Compound & Symmetry & Theory & G [GPa] \\
\hline
trigonal Ir-Rh compound IrRh2 & P-3m1, no. 164 & ML-r²SCAN & 179 \\
CoInRh2S6 & R3 & ML-r²SCAN & 60 \\
rhombohedral calcium gadolinium fluoride Ca5GdF12 & R32, no. 155 & ML-r²SCAN & 35 \\
hexagonal W3Ti3Ge2Si & P-62m, no. 189 & ML-r²SCAN & 95 \\
CuNi2SeO6 & P1 & ML-r²SCAN+U & 71 \\
monoclinic Bi7RhGe8Te20 & Cm, no. 8 & ML-r²SCAN+rVV10 & 20 \\
monoclinic Y-Zr-Al-Zn compound YZr6Al3Zn4 & C2/m, no. 12 & ML-r²SCAN & 53 \\
YZr4C4N & I4/mmm & ML-r²SCAN & 167 \\
monoclinic sodium gold selenide Na3Au3Se8 & C2/m, no. 12 & ML-r²SCAN+rVV10 & 9 \\
monoclinic palladium strontium fluoride Pd2SrF8 & Cm, no. 8 & ML-r²SCAN & 17 \\
monoclinic CsV3TeSe2 & P2_1/m, no. 11 & ML-r²SCAN & 13 \\
MnCo2Ir6 & P-31m & ML-r²SCAN & 167 \\
orthorhombic strontium manganese titanium oxide Sr3MnTiO7 & P2_12_12_1, no. 19 & ML-r²SCAN & 81 \\
monoclinic Ca5C2Se & Cm, no. 8 & ML-r²SCAN & 13 \\
As12Ru3Pt & P4/mmm & ML-r²SCAN & 83 \\
KLi(NO3)2 & Pc & ML-r²SCAN & 8 \\
trigonal strontium nickel fluoride SrNi2F6 & P-31m, no. 162 & ML-r²SCAN+U & 28 \\
orthorhombic Cs14Ca28Ag11Se2F & Cmmm, no. 65 & ML-r²SCAN & 6 \\
monoclinic Mo4O6(OH)4·H2O & Cc, no. 9 & ML-r²SCAN & 46 \\
CaDy3Ge5Au7 & P4mm & ML-r²SCAN+rVV10 & 37 \\
monoclinic KTmCr2SiS6 & C2/m, no. 12 & ML-r²SCAN & 23 \\
monoclinic iridium diarsenide & C2/m, no. 12 & ML-r²SCAN & 107 \\
Nb2N & P-31m & ML-r²SCAN & 139 \\
Ti5V4Cu2Ni6Au3 & Pmmn & ML-r²SCAN & 65 \\
orthorhombic ordered Ba1.5Ca1.5MoN4 & P2_12_12_1, no. 19 & ML-r²SCAN & 34 \\
Co3Fe2Sn3 & P63/mcm & ML-r²SCAN & 43 \\
MoNi2Pt & Pnma & ML-r²SCAN & 98 \\
triclinic RaLa2Si28N40 & P1, no. 1 & ML-r²SCAN & 117 \\
tetragonal Rb2TlMnBr3Cl3 & I4/mmm, no. 139 & ML-r²SCAN+rVV10 & 9 \\
orthorhombic francium gold thorium telluride FrAuThTe3 & Cmcm, no. 63 & ML-r²SCAN+rVV10 & 14 \\
Na2ZnSiTe4 & I-4 & ML-r²SCAN & 6 \\
hexagonal Ni-Pt-Rh compound NiPt3Rh8 & P-62m, no. 189 & ML-r²SCAN & 107 \\